ML-r2SCAN+rVV10 gives P6₃/mmc Er(101̄0) on P6₃/mmc Hf(0001) (remark: this method failed a lab check) a work of separation of 2.85 J/m².
ML-DFT (r2SCAN) predicts that Sc3Zn2Ga (space group P-3m1) has a shear modulus of 50 GPa.
ML-DFT (r2SCAN) gives Dy₂Zr₂O₇ (110) (space group Ama2) (remark: 4f levels left out) an ionization potential of 6.35 eV.
ML-hybrid DFT (HSE06) predicts that NaZr₂O₅ (space group Pmn2₁) has an estimated band gap of 3.43 eV.